Machine-learning estimates.

Compound & Space group & Theory & Remark & Result \\
\hline
CaB2C2 & I4/mcm & ML-r2SCAN meta-GGA & without LO-TO splitting & maximum zone-center phonon frequency (no LO-TO splitting) 1263 cm^-1 \\
Sn$_2$SrBaO$_{11}$ & P-1 & ML-r2SCAN meta-GGA & - & m$_h$* 7.2 mₑ \\
CdCa$_3$O$_4$ & Pmmm & ML-r2SCAN meta-GGA & without LO-TO splitting & maximum zone-center phonon frequency (no LO-TO splitting) 475 cm^-1 \\
IrO$_2$(110)/ML PdSe$_2$ junction & - & ML-r²SCAN+rVV10 with HSE06 band edges & this method failed a lab check & n-type SBH 1.27 eV \\